1. TiAl(101) in contact with Sr-ended SrSnO3(010): ML-r2SCAN+rVV10 with HSE06 band edges Schottky barrier Φ_n -0.2 eV